# Predictions of a model fitted to DFT

ML-DFT-r2SCAN gives the calcium mercury indium germanide CaHg₄In₂Ge₄ [I-42m] a formation energy of -0.05 eV per atom.
ML-DFT-r2SCAN gives the (0001) surface plane of Sb₃Cd₅O₁₂ [R-3] a surface energy of 0.53 J/m².
ML-r²SCAN+U predicts that Ni₂PbGeO₆ [R3] has a bulk modulus of 182 GPa.
ML-DFT-r2SCAN gives Ga₈Ca₃BaSe₁₂S₄ [I-4m2] an electron effective mass of 0.275 electron masses.